Estimates for ideal, clean interfaces

[ML-predicted r2SCAN+rVV10] NdZn (110) [Pm-3m] on TiO2 (112) [I4_1/amd] (remark: this method failed a lab check: work of separation): ideal work of separation (W_sep) = 1.78 J/m2